According to ML-r2SCAN+rVV10 with HSE06 band edges, the tetragonal Zr3Te(110)/zinc-blende AlSb(110) interface (remark: this method failed a lab check) has an electron barrier of 0.8 eV.
According to ML-r2SCAN+rVV10 with HSE06 band edges, C2/m Pt3Si(10-1) on P-3m1 SrMg2Sb2(10-11) (remark: this method failed a lab check) has an electron barrier of 0.8 eV.
At the ML-r2SCAN+rVV10 with HSE06 band edges level, the rhombohedral Ni3Se2(10-11)/rhombohedral MoS2(0001) interface (remark: this method failed a lab check) shows an electron barrier of 0.5 eV.
At the ML-r2SCAN+rVV10 with HSE06 band edges level, the fcc Au(111)/cubic Th3P4(100) interface (remark: this method failed a lab check) shows an electron barrier of -0.1 eV.
According to ML-r2SCAN+rVV10 with HSE06 band edges, the orthorhombic RuB2(100)/tetragonal SnO2(110) interface, fit 3 (remark: this method failed a lab check) has an electron barrier of -0.3 eV.
According to ML-r2SCAN+rVV10 with HSE06 band edges, the rutile RuO2(101)/γ-Sr2GeSe4(010) interface (remark: this method failed a lab check) has an electron barrier of 1.6 eV.
According to ML-r2SCAN+rVV10 with HSE06 band edges, the bcc W(110)/rhombohedral AlF3(10-11) interface (remark: this method failed a lab check) has an electron barrier of 3.6 eV.
According to ML-r2SCAN+rVV10 with HSE06 band edges, the CsCl-type TmTl(100)/rock-salt LiI(100) interface (remark: this method failed a lab check; 4f levels left out) has an electron barrier of 1.1 eV.